Task: estimate the ML-r2SCAN meta-GGA result for the (101) face of O2Ti in P4_2/nmc.
Answer: VBM depth below vacuum 7.62 eV